- AsSe in R3m, N on Se's site, in the growth that favours it most: ML-r2SCAN+rVV10 with HSE06 band edges (remark: further charges may be stable) formation energy with Fermi level at valence band top (charge -1) 2.89 eV